Estimated by a model fitted to DFT

| Compound | Symmetry | System | Functional | Remark | Result |
|---|---|---|---|---|---|
| MgO | Fm-3m | Ag on Mg's site next to Sb on Mg's site | estimated HSE06 | - | stabilization energy of the pair in Ag_Mg(0) + Sb_Mg(+3) → Ag_Mg–Sb_Mg(+3) 0.1 eV |
| diamond cubic Si | Fd-3m | nearest-neighbour configuration of a single Al atom replacing Si and Lu occupying one Si site | ML-predicted HSE06 | - | binding energy (positive if they attract) (between neutral defects) 1.37 eV |
| bulk 2H-MoS2 | - | O at an interstitial site and a single P atom replacing S on neighbouring sites | ML-HSE06 | - | binding energy (positive if they attract) (Fermi level at the valence band's top) 0.5 eV |
| HfO2 | Pca21 | barium replacing a hafnium atom next to a manganese atom at an interstitial site | ML-estimated HSE06 | - | binding energy of the complex formed via Ba_Hf(-2) + Mn_i(-3) → Ba_Hf–Mn_i(-5) -0.35 eV |
| ZB InP | - | Cl_P substitution next to a F atom at an interstitial site | ML-HSE06 | - | fixed-charge binding energy for Cl_P(+2) + F_i(-1) → Cl_P–F_i(+1) 1.07 eV |
| bulk 2H-WSe2 | - | complex of substitutional gallium on the tungsten sublattice and rhenium substituting for tungsten | ML-HSE06 | - | binding energy (positive if they attract) (between neutral defects) 1.37 eV |
| β-Ga2O3 | C2/m | one Cu atom in place of a host Ga atom next to interstitial Na | ML-estimated HSE06 | - | energy gain upon Cu_Ga(-1) + Na_i(+1) → Cu_Ga–Na_i(0) 0.84 eV |
| wurtzite GaN | - | I on N's site next to Sn on Ga's site | ML-HSE06 | shallow levels aren't counted | +3/+1 thermodynamic level (from VBM) 2.23 eV |
| θ-Al2O3 | - | La on Al's site next to interstitial Ni | estimated HSE06 | - | equilibrium binding energy at the conduction band's bottom 0.35 eV |
| wurtzite BeO | P63mc | single Mg atom replacing Be as a nearest neighbour of one Cr atom in an interstitial position | estimated HSE06 | shallow levels aren't counted | ε(-1/-2) referenced to the valence band edge 8.46 eV |
| wurtzite ZnO | P63mc | nearest-neighbour pair of one S atom in place of a host O atom and La on the Zn sublattice | surrogate HSE06 | - | binding energy (positive if they attract) (La_Zn(+1) + S_O(0) → La_Zn–S_O(+1)) -0.16 eV |
| ZB GaAs | - | nearest-neighbor pair of a Mn_i interstitial and Cu in place of one Ga atom | ML-predicted HSE06 | - | binding energy (positive if they attract) (Fermi level at the valence band's top) 1.12 eV |
| HfZrO4 | Pc | B_Zr substitution next to Cu substituting for Zr, an ordered alloy | ML-estimated HSE06 | shallow levels aren't counted | transition level above valence band (0/-1) 1.1 eV |
| alpha-SnO | P4/nmm | Be_Sn substitutional defect and one Ga atom in place of a host Sn atom side by side | ML-predicted HSE06 | - | complex binding energy with E_F at the conduction band's bottom 0.03 eV |
| cubic Y2O3 | Ia-3 | nearest-neighbor pair of a Hf atom occupying an Y site and C substituting for Y | ML-predicted HSE06 | shallow levels aren't counted | thermodynamic charge transition level (-2/-3) from the valence band 4.96 eV |
| 3C-SiC | F-43m | Y on the C site paired with a Zn_C substitution | ML-estimated HSE06 | - | neutral binding energy 2.11 eV |